{"formula": "P21/c NdPO4(011) on Aem2 Bi2TeO5(100)", "xc": "ML-r2SCAN+rVV10", "interface dipole potential [eV]": 0.55}
{"formula": "rhombohedral BaNi2V2O8", "sg": "R-3", "xc": "ML-r2SCAN+U", "bandwidth of the spin-wave dispersion [meV]": 15.9}
{"formula": "rhombohedral CuIn4SnS8", "sg": "R3m", "xc": "ML-r²SCAN", "remark": "probably metallic, and in good metals electrons carry most of the heat", "minimum lattice thermal conductivity [W/(m K)]": 0.650}
{"formula": "hexagonal Mn2Pd3Si3", "sg": "P63/mmc", "xc": "ML-r²SCAN", "volume per atom [Å^3/atom]": 14.3}
{"formula": "triclinic NaZrSn3HRuS10", "sg": "P-1", "case": "absolute temperature 300 K", "xc": "ML-r²SCAN", "100 × κC/(κP + κC)": 16.3}
{"formula": "hexagonal Au2In2Bi", "sg": "P63/mmc", "xc": "ML-r²SCAN", "interband imaginary permittivity ε″ at 0.5 eV": 93}
{"formula": "tetragonal Ca5Ga4Si6Pt20", "sg": "I4/mmm", "xc": "ML-r²SCAN", "550 nm reflectance [%]": 54.9}
{"formula": "rhombohedral BaPd2In", "sg": "R-3m", "xc": "ML-r²SCAN", "interband imaginary permittivity ε″ at 1.5 eV": 7.7}
{"formula": "SbBr3F2", "sg": "I-4", "xc": "ML-r2SCAN+rVV10", "linear pressure coefficient of Eg [meV/GPa]": -85}
{"formula": "orthorhombic W3Pd2Ir2", "sg": "Cmmm", "xc": "ML-r²SCAN", "elastic constant C33 [GPa]": 468}
{"formula": "monoclinic YSbO", "sg": "C2/m", "xc": "ML-r²SCAN", "estimated fundamental gap including spin–orbit effects [eV]": 0.00}
{"formula": "K2SiO3", "sg": "C2/c", "xc": "ML-r²SCAN", "average ħω_LO [meV]": 42.6}